Predictions of a model fitted to DFT for known or invented materials (not simulated directly):

With ML-r2SCAN, we obtain for HfCrHgSi3 in P-3m1, no. 164 an energy of formation of -0.21 eV/atom.